These calculated values have been blurred a little, so none is exact

[approximate hybrid DFT (HSE06)] monoclinic hafnium dioxide, nearest-neighbor La_Hf–Sr_Hf pair (remark: the host may rearrange around La_Hf–Sr_Hf(0); the host may rearrange around Sr_Hf(0)): binding energy (positive means attraction) for neutral pair from neutral constituents = 0.46 eV